Estimates, from a fitted model

For each compound: ML-estimated bandgap [eV]; ML-estimated room-temperature thermal conductivity [W/(cm K)]; ML-estimated formation enthalpy [eV/atom]; ML-estimated atomic volume [Å³ per atom]; ML-estimated highest optical phonon frequency [wavenumbers]
Sr₆Yb₁₄Al₄O₃₃ (P-1, triclinic) is 4.17 0.029 -3.59 12.77 730
Ag₀.₆₅In₀.₄₂₃Er₀.₀₂₇I₂ is 2.50 0.0036 -0.52 38.7 180
AsBiP₂S₆ is 1.78 0.009 -0.30 23.3 550
Rb2NaFeCl5.8H0.2 (Fm-3m) is 2.34 0.010 -1.78 25.8 410
Na₀.₅GePb₀.₇Sn₁.₀₅Se₄ is 1.33 0.0041 -0.47 27.2 280
K₂In₃AgS₆ is 2.28 0.011 -0.92 26.3 350
YTaS₄ is 1.60 0.017 -1.59 22.0 400
Co3Se0.05S3.95 is 0.49 0.074 -0.53 14.94 390